ML estimates (not calculations)

## monoclinic BBi2Se4 (space group P2_1/c, #14)
ML-HSE06 results
predicted band-gap energy: 1.47 eV

## monoclinic CaF6RbSb (space group Cc, #9)
ML-HSE06 results
predicted band-gap energy: 6.14 eV

## CeCr3(NdO3)4 (space group I-4)
ML-HSE06 results
remark: 4f levels left out
predicted band-gap energy: 1.89 eV

## Zn2TeS (space group P3m1)
ML-HSE06 results
predicted band-gap energy: 1.08 eV

## monoclinic Ag8Br32Sn11Te (space group C2/m, #12)
ML-HSEsol results
predicted band-gap energy: 2.11 eV

## rhombohedral Ga2Mn3Ru2 (space group R3m, #160)
ML-HSE06 results
predicted band-gap energy: 0.00 eV

## monoclinic ordered Sc3SbTe1.5Se0.5 (space group C2/m, #12)
ML-HSE06 results
predicted band-gap energy: 0.00 eV

## monoclinic Al5B5S6Sb6 (space group Cc, #9)
ML-HSE06 results
predicted band-gap energy: 1.66 eV

## trigonal Cl6SrTlY (space group P-31c, #163)
ML-HSE06 results
predicted band-gap energy: 5.37 eV

## tetragonal CuIn2SrZn (space group I4mm, #107)
ML-HSE06 results
predicted band-gap energy: 0.00 eV

## Ca26NiF54 (space group Immm)
ML-HSE06 results
predicted band-gap energy: 6.22 eV

## tetragonal Mg2S4Zn (space group I4_1/amd, #141)
ML-HSE06 results
predicted band-gap energy: 1.85 eV

## Hf5MnCo4 (space group P4/mmm)
ML-HSE06 results
predicted band-gap energy: 0.00 eV

## orthorhombic NiO4U (space group Pmn2_1, #31)
ML-HSE06 results
predicted band-gap energy: 3.08 eV

## tetragonal CdCl4F4Fe3 (space group P4mm, #99)
ML-HSE06 results
predicted band-gap energy: 3.41 eV

## monoclinic Bi2O5Zr (space group P2, #3)
ML-GW (G₀W₀@r2SCAN) results
predicted band-gap energy: 3.67 eV